Estimates, from a fitted model

# ML-estimated room-temperature thermal conductivity [W/(m K)]
TaMn2Te2 2.55
RbCr0.5Sn1.5S4 0.83
CsAl4Ag9Hg2Te13 0.260
Tc3P7 18.8
AgBiSeCl2 0.408
InAs0.95Sb0.05 11.6
CuH4O6Se 2.23
TiSbPd 3.09
Ho6MnS2 1.59
Rb4Na9AlO8 1.47
RbPbF3 (rubidium lead trifluoride) 1.00
InCl3 (indium trichloride) 1.69
AlTe 7.9
BaPb5Se6 [C2/m] 0.76
Lu2SnSe4 1.20
SrAs4S7 1.01